Estimated by a model fitted to DFT

formula & functional & remark & result \\
\hline
Cu(001) on ScN(001) (rock salt structure) & ML-r2SCAN+rVV10 & this method failed its lab check & work of separation (WoS) 1.58 J/m^2 \\
film of Pnma HfSi(110) on R-3m RbSmO2(10-14) & ML-r2SCAN+rVV10 & this method failed a lab check: work of separation & work of interfacial separation 1.19 J/m^2 \\
film of Cmcm YSi(111) on Pnma PtGe(011) & ML-r2SCAN+rVV10 & - & work of interfacial separation 2.05 J/m^2 \\
film of Pm-3m TbMg(100) on I4_1/amd TiO2(112) & ML-r2SCAN+rVV10 & this method failed a lab check: work of separation & work of interfacial separation 3.05 J/m^2 \\
film of I4_1/amd Mo2N(001) on R-3m NaRhO2(10-14) & ML-r2SCAN+rVV10 & this method failed a lab check: work of separation & work of interfacial separation 3.46 J/m^2 \\
film of Pm-3m YMg(100) on R-3 SbI3(10-11) & ML-r2SCAN+rVV10 & this method failed a lab check: work of separation & work of interfacial separation 2.69 J/m^2 \\
F-43m ZnSe(110) on P4/nmm PrOBr(001) & ML-r2SCAN+rVV10 & - & work of interfacial separation 0.22 J/m^2 \\
film of P4mm PbTiO3(100) on Fm-3m Na2O(110) & ML-r2SCAN+rVV10 & - & work of interfacial separation 2.25 J/m^2 \\